Surrogate-model predictions

Au(111) [Fm-3m]/CuCrO2(1-102) [R-3m]
functional: ML-r2SCAN+rVV10
remark: this method failed a lab check: work of separation
work of separation: 1.18 J/m^2

Rh2P(111) [Fm-3m]/MgGeN2(100) [Pna2_1]
functional: ML-r2SCAN+rVV10
remark: this method failed a lab check: work of separation
work of separation: 1.96 J/m^2

Gd2BiO2(101) [I4/mmm]/MgS(100) [Fm-3m]
functional: ML-r2SCAN+rVV10
remark: this method failed a lab check: work of separation
work of separation: 0.92 J/m^2

Al(100) [Fm-3m]/La2TiO5(100) [Pnma]
functional: ML-r2SCAN+rVV10
remark: this method failed a lab check: work of separation
work of separation: 1.41 J/m^2

Pm-3m CuAu3(111) on P-6m2 TaN(10-11)
functional: ML-r2SCAN+rVV10
work of separation: 3.61 J/m^2

TiIr3(110) [Pm-3m]/Sc3InN(110) [Pm-3m]
functional: ML-r2SCAN+rVV10
work of separation: 4.07 J/m^2

Ta(100) [Im-3m]/NaCl(110) [Fm-3m]
functional: ML-r2SCAN+rVV10
remark: this method failed a lab check: work of separation
work of separation: 0.77 J/m^2

InF3(10-14) [R-3c]/Ba4Sb2O(001) [I4/mmm]
functional: ML-r2SCAN+rVV10
work of separation: 1.78 J/m^2

V3Sb(110) [Pm-3n]/Mo5Si3(110) [I4/mcm]
functional: ML-r2SCAN+rVV10
work of separation: 5.41 J/m^2

Cu(111) on SiO2(001) (α-cristobalite structure)
functional: ML-r2SCAN+rVV10
remark: this method failed a lab check: a work of adhesion's change between two substrates
work of separation: 1.51 J/m^2

P6222 NbGe2(10-10) on Pa-3 PdSb2(100)
functional: ML-r2SCAN+rVV10
work of separation: 1.85 J/m^2

TaGe2(0001) [P6_222]/CuBS2(103) [I-42d]
functional: ML-r2SCAN+rVV10
remark: this method failed a lab check: work of separation
work of separation: 1.37 J/m^2

NdTe(100) [Fm-3m]/Ni3Si(100) [Pm-3m]
functional: ML-r2SCAN+rVV10
work of separation: 2.57 J/m^2

MgB2(10-10) [P6/mmm]/HfTe2(0001) [P-3m1]
functional: ML-r2SCAN+rVV10
work of separation: 0.96 J/m^2

Y4C5(010) [Pbam]/Co2AlSi2(11-20) [P-3m1]
functional: ML-r2SCAN+rVV10
work of separation: 2.74 J/m^2

CoGa3(111) [P4_2/mnm]/Ti2GaN(0001) [P6_3/mmc]
functional: ML-r2SCAN+rVV10
work of separation: 4.01 J/m^2

MgSiN2(010) [Pna2_1]/AgYTe2(001) [P-42_1m]
functional: ML-r2SCAN+rVV10
work of separation: 0.88 J/m^2

Co(100) [Fm-3m]/Si2N2O(010) [Cmc2_1]
functional: ML-r2SCAN+rVV10
remark: this method failed a lab check: work of separation
work of separation: 2.31 J/m^2

I4/mcm CuAl2(101) on I41/a CaZnF4(101)
functional: ML-r2SCAN+rVV10
remark: this method failed a lab check: work of separation
work of separation: 1.41 J/m^2

Bi(01-12) [R-3m]/Ag2MoO4(110) [Fd-3m]
functional: ML-r2SCAN+rVV10
remark: this method failed a lab check: work of separation
work of separation: 0.84 J/m^2

Pnma LaBO3(101) on P42/nmc HfO2(001)
functional: ML-r2SCAN+rVV10
work of separation: 1.68 J/m^2

CuAu(101) [P4/mmm]/Cu3Al(100) [Pmmn]
functional: ML-r2SCAN+rVV10
work of separation: 3.01 J/m^2

Cmcm Zr3AlN(001) on P63/mmc MgMoN2(0001)
functional: ML-r2SCAN+rVV10
remark: this method failed a lab check: work of separation
work of separation: 1.84 J/m^2

Im-3m Nb(110) on C2/c Cu6Sn5(100)
functional: ML-r2SCAN+rVV10
work of separation: 3.04 J/m^2